These calculated values have been blurred a little, so none is exact

At the approximate HSE06 hybrid DFT level, the Y–vacancy complex (Y_Hf–V_O) in HfO2 (hafnium(IV) oxide) (Pca2_1) shows a complex binding energy (EF = Ev + Eg/2, isolated defects minus complex) of 0.63 eV.
At the approximate HSE06 hybrid DFT level, the In–Si complex (In_Si–Si_i) in Si (elemental silicon) shows a complex binding energy (p-type limit, EF = Ev, isolated defects minus complex) of 1.25 eV.
At the approximate HSE06 hybrid DFT level, the B–Mn complex (B_Ga–Mn_Ga) in GaN (gallium mononitride) shows a complex binding energy (neutral defects, isolated defects minus complex) of -0.13 eV.
According to approximate HSE06 hybrid DFT, the Ga–Y complex (Ga_Hf–Y_Zr) in ordered Hf0.5Zr0.5O2 (Pc) (atomically ordered alloy) has a complex binding energy (Ga_Hf[0] + Y_Zr[0] -> (Ga_Hf-Y_Zr)[0], isolated defects minus complex) of 0.89 eV.
According to approximate HSE06 hybrid DFT, the H–O complex (H_i–O_i) in 4H-carborundum (P6_3mc) has a complex binding energy (EF = Ev + Eg/2, isolated defects minus complex) of 1.85 eV.